A fitted model's guesses for materials that may not exist (not simulated directly)

α-In₂Se₃ monolayer (octahedral In down) on an In(101) electrode by ML-r²SCAN+rVV10 with HSE06 band edges (remark: this method failed a lab check) → n-SBH -0.6 eV